Machine-learning estimates, not calculations

Ce(001) deposited on MgWO₄(1̄11) by estimated r2SCAN+rVV10 (remark: this method failed a lab check: a work of adhesion's change between two substrates) → interfacial work of separation 2.17 J/m^2
Fm-3m Ni(111) on P63/m AcCl3(10-10) by estimated r2SCAN+rVV10 (remark: this method failed a lab check: work of separation) → interfacial work of separation 0.66 J/m^2
YZn(100) [Pm3̄m]/CaS(100) [Fm3̄m] by estimated r2SCAN+rVV10 (remark: this method failed a lab check: work of separation) → interfacial work of separation 0.95 J/m^2
CuS₂(100) [Pa3̄]/YCu₅(101̄0) [P6/mmm] by estimated r2SCAN+rVV10 → interfacial work of separation 2.84 J/m^2
TaRu(110) [P4/mmm]/FeAl₃Si₂(001) [Pbcn] by estimated r2SCAN+rVV10 → interfacial work of separation 4.14 J/m^2
Ni₃N(0001) [P6₃22]/Co(111) [Fm3̄m] by estimated r2SCAN+rVV10 → interfacial work of separation 4.33 J/m^2
InBi(001) [P4/nmm]/ZrB₂(112̄0) [P6/mmm] by estimated r2SCAN+rVV10 → interfacial work of separation 1.49 J/m^2
R-3m NaHoS2(0001) on R-3m RbTmO2(0001) by estimated r2SCAN+rVV10 → interfacial work of separation 1 J/m^2
TiRe(111) [Pm3̄m]/ZnAl₂O₄(111) [Fd3̄m] by estimated r2SCAN+rVV10 (remark: this method failed a lab check: work of separation) → interfacial work of separation 3.52 J/m^2
AlInAs₂(112) [P4̄m2] [zincblende (110)]/Rb₂Se(110) [Fm3̄m] by estimated r2SCAN+rVV10 → interfacial work of separation 0.64 J/m^2
Fm-3m Yb(100) on Pm-3m ScAl3(100) by estimated r2SCAN+rVV10 → interfacial work of separation 2.05 J/m^2
Pm-3m Sr3SnO(100) on P63mc AlN(11-20) by estimated r2SCAN+rVV10 (remark: this method failed a lab check: work of separation) → interfacial work of separation 2.21 J/m^2
P42/mnm IrO2(100) on P-31c Ti3O(0001) by estimated r2SCAN+rVV10 → interfacial work of separation 7.06 J/m^2
Bi(0001) [R3̄m]/In(001) [I4/mmm] by estimated r2SCAN+rVV10 → interfacial work of separation 0.57 J/m^2
TaNi₃(010) [Pmmn]/SrF₂(111) [Fm3̄m] by estimated r2SCAN+rVV10 (remark: this method failed a lab check: work of separation) → interfacial work of separation 0.93 J/m^2
Cu₃Ge(001) [Pmmn]/LaS(100) [Fm3̄m] by estimated r2SCAN+rVV10 → interfacial work of separation 1.73 J/m^2